Surrogate-model predictions for real and hypothetical materials (not simulated directly)

When Ta$_{12}$YGe$_{5}$CN$_{2}$ (No. 65) is calculated with ML-DFT (r2SCAN), the CIELAB lightness L* is 76.9.

When Zn$_{4}$SeTe$_{3}$ (No. 160) is calculated with ML-DFT (r2SCAN), the lateral contraction ratio ν is 0.296.

We ran ML-DFT (r2SCAN) on TiZr$_{4}$Y$_{2}$P (No. 164) (remark: probably metallic, and in good metals electrons carry most of the heat) and found that its minimum lattice thermal conductivity κ$_{min}$ is 0.666 W m⁻¹ K⁻¹.

We ran ML-DFT (r2SCAN) on SrCa2Ni27Hg6 (Fmmm) and found that its net magnetization is 0.408 μB per atom.

We ran ML-r2SCAN+U on MnAg$_{7}$F$_{12}$ (No. 2) and found that its density of states at the Fermi level is 0.258 per eV per atom.

We ran ML-r2SCAN+rVV10 and r2SCAN on In2TeS2 (I41md) and found that its highest electromechanical coupling k² in the thickness-shear mode is 2.6 %.

When Al2Ge2O7 (P1) is calculated with ML-DFT (r2SCAN), the θ$_{D}$ is 610 K.

We ran ML-DFT (PBEsol) on NASICON-type lithium titanium phosphate and found that its V/N is 12.1 Å3/atom.

When GaInCo$_{2}$O$_{6}$ (No. 2) is calculated with ML-r2SCAN+U, the saturation magnetisation μ_0M_s is 0.003 T.

When AgCsS (No. 194) is calculated with ML-r2SCAN+rVV10 shifted to the HSE06 gap, the direct contribution to the absorption coefficient at 589 nm is 3.6 per μm.

When the (110) surface of AlTiSbO6 (P42nm) is calculated with ML-r2SCAN+U, the E − E$_{VBM}$ of occupied surface states is 0.406 eV.

We ran ML-DFT (r2SCAN) on Fe6CuMo (P4/mmm) and found that its elastic stiffness constant C$_{33}$ is 233 GPa.